The ML-estimated volume per atom of SiH₂, for what it's worth, is 14.35 Å³.